Learned estimates of DFT results for real and hypothetical materials (not calculations)

Within ML-hybrid DFT (HSE06), Si on P's site in ZnSiP2 (space group Pna21) (remark: further charges may be stable) is found to have a (-/0) CTL above the VBM of 0.70 eV.

N replacing O in YAB (space group R32) was studied in ML-DD-RSH-CAM (remark: further charges may be stable), where its (-/0) CTL above the VBM equals 4.42 eV.

Within ML-DD-RSH-CAM, S vacancy in CuMg2InS4 (space group I-42m) (remark: further charges may be stable) is found to have a (-/0) CTL above the VBM of 3.50 eV.

Within ML-hybrid DFT (HSE06), Mg replacing Al in Al₂MoO₆ (space group P4₂/mnm) (remark: further charges may be stable) is found to have a (-/0) CTL above the VBM of 0.35 eV.

Within ML-hybrid DFT (HSE06), a vacancy on the Rb sublattice in As₈Rb₈O₂ (space group Pc) (remark: further charges may be stable) is found to have a (-/0) CTL above the VBM of 0.33 eV.

K replacing Ba in Ba₂OTe (space group P4/nmm) was studied in ML-r2SCAN+rVV10 with HSE06 band edges (remark: further charges may be stable), where its (-/0) CTL above the VBM equals 0.27 eV.

Within ML-r2SCAN with HSE06 band edges, N replacing S in Lu₄Hf₃S₁₂ (space group C2/m) (remark: further charges may be stable) is found to have a (-/0) CTL above the VBM of 0.18 eV.

Within ML-hybrid DFT (HSE06), an Ag antisite on the Nb site in Ag₃NbSe₂S₂ (space group Cmm2) (remark: further charges may be stable) is found to have a (-/0) CTL above the VBM of 0.78 eV.

Within ML-r2SCAN with HSE06 band edges, Ag replacing C in Y₄C₂SBrCl (space group P6₃mc) (remark: further charges may be stable) is found to have a (-/0) CTL above the VBM of 1.09 eV.

Within ML-DD-RSH-CAM, B on Si's site in CdSiAsP (space group Cc) (remark: further charges may be stable) is found to have a (-/0) CTL above the VBM of 0.04 eV.

Within ML-r2SCAN with HSE06 band edges, a S antisite on the Ca site in CaMg₂S₃ (space group P-3m1) (remark: further charges may be stable) is found to have a (-/0) CTL above the VBM of 2.10 eV.

Within ML-DD-RSH-CAM, I replacing Se in Li₈N₂Se (space group I4₁md) (remark: further charges may be stable) is found to have a (-/0) CTL above the VBM of 3.62 eV.

Within ML-DD-RSH-CAM, N on O's site in CrSe2O5 (space group C2/c) (remark: further charges may be stable) is found to have a (-/0) CTL above the VBM of 2.51 eV.

Within ML-DD-RSH-CAM, a vacancy on the O sublattice in ZrGe₂O₆ (space group C2/c) (remark: further charges may be stable) is found to have a (-/0) CTL above the VBM of 6.59 eV.

Within ML-r2SCAN+rVV10 with HSE06 band edges, N replacing Se in lanthanum diselenide (space group P2₁/c) (remark: further charges may be stable) is found to have a (-/0) CTL above the VBM of 0.02 eV.

Within ML-hybrid DFT (HSE06), Au replacing Ge in MgGe₂O₅ (space group P-1) (remark: further charges may be stable) is found to have a (-/0) CTL above the VBM of 2.42 eV.

Within ML-hybrid DFT (HSE06), Sb replacing Se in germanium diselenide (space group Fdd2) (remark: further charges may be stable) is found to have a (-/0) CTL above the VBM of 1.43 eV.

N replacing Te in Zn₂MoO₄(TeO₃) (space group P2₁) was studied in ML-r2SCAN with HSE06 band edges (remark: further charges may be stable), where its (-/0) CTL above the VBM equals 2.06 eV.

Within ML-hybrid DFT (HSE06), Mg replacing Al in Ba₃Al₄O₉ (space group P-1) (remark: further charges may be stable) is found to have a (-/0) CTL above the VBM of 0.94 eV.

C replacing Se in ScPSe₃S (space group P-1) was studied in ML-r2SCAN+rVV10 with HSE06 band edges (remark: further charges may be stable), where its (-/0) CTL above the VBM equals 1.22 eV.

Within ML-hybrid DFT (HSE06), N replacing O in ordered In₀.₂₅Al₁.₇₅O₃ (space group P-1) (remark: further charges may be stable) is found to have a (-/0) CTL above the VBM of 2.36 eV.

Within ML-r2SCAN+rVV10 with HSE06 band edges, Li replacing Mg in ordered Mg₀.₅Hg₀.₅SnAs₂ (space group I-4) (remark: further charges may be stable) is found to have a (-/0) CTL above the VBM of 0.00 eV.

Within ML-hybrid DFT (HSE06), Li on Cd's site in BeCdSi2P4 (space group I-4) (remark: further charges may be stable) is found to have a (-/0) CTL above the VBM of 0.07 eV.

Within ML-DD-RSH-CAM, Li replacing Zn in Sr₂Zn₂O₂SeS (space group P3m1) (remark: further charges may be stable) is found to have a (-/0) CTL above the VBM of 0.81 eV.

Within ML-hybrid DFT (HSE06), Ca on Y's site in SrY2Si3O10 (space group P-1) (remark: further charges may be stable) is found to have a (-/0) CTL above the VBM of 0.87 eV.

Co replacing Si in BaSi(PO₄)₂ (space group C2/m) was studied in ML-r2SCAN with HSE06 band edges (remark: further charges may be stable), where its (-/0) CTL above the VBM equals 2.13 eV.

Within ML-hybrid DFT (HSE06), As replacing Si in ordered MgSn₀.₅Si₀.₅Sb₂ (space group I-4) (remark: further charges may be stable) is found to have a (-/0) CTL above the VBM of 1.07 eV.

Ge replacing As in As₂SeS₂ (space group P2₁/c) was studied in ML-hybrid DFT (HSE06) (remark: further charges may be stable), where its (-/0) CTL above the VBM equals 0.73 eV.

Li replacing Zn in zinc oxide (space group P6₃mc) was studied in ML-r2SCAN with HSE06 band edges (remark: further charges may be stable), where its (-/0) CTL above the VBM equals 0.31 eV.

Within ML-r2SCAN with HSE06 band edges, Mg replacing Al in Ca₃Al₃NbSi₂O₁₄ (space group P321) (remark: further charges may be stable) is found to have a (-/0) CTL above the VBM of 1.60 eV.

Li on Sr's site in Sr3SnO (space group Pm-3m) was studied in ML-hybrid DFT (HSE06) (remark: further charges may be stable), where its (-/0) CTL above the VBM equals 0.00 eV.